README: all listed values are machine-learned estimates of what the stated method would give and should not be cited as calculations or measurements. Some random noise has been added.

The short answer is that the surrogate hybrid DFT (HSE06) interstitial binding energy (relative to the existing neutral cluster and a distant neutral interstitial, positive if bound) for an extra S atom between lattice sites trapped by a vacancy whose nearest neighbours include three Al in diamond-cubic Ge (Fd-3m) is 5.7 eV.
The surrogate hybrid DFT (HSE06) data give the binding energy (positive if bound) for neutral defects for a nearest-neighbor Ga_Si–Ru_i pair in zinc-blende SiGe (ordered alloy phase) as 1.34 eV.
Estimated complex binding energy (positive means attraction) for neutral pair from neutral constituents for Mo on Si's site next to Nb on Si's site in diamond cubic Si (Fd-3m) (surrogate hybrid DFT (HSE06)): 2.6 eV.
For a single Pd interstitial held at a vacancy decorated with four Ga on adjacent substitutional sites in diamond-cubic germanium (Fd3̄m, cubic), surrogate hybrid DFT (HSE06) gives the trapping energy (energy released when the neutral cluster binds one more neutral interstitial) as 3.1 eV.
The surrogate hybrid DFT (HSE06) result for the binding energy (positive if they attract) (between neutral defects) of the Nb–Ag complex (Nb_i–Ag_Si) in zinc-blende Si0.5Ge0.5 (atomically ordered alloy) is 2.2 eV.
At the surrogate hybrid DFT (HSE06) level, the interstitial detachment energy (cost of moving the added interstitial far from the cluster, all species neutral) for a vacant site bordered by three Be in substitutional positions in diamond cubic Si (Fd-3m) after capturing the B interstitial is 3.1 eV.
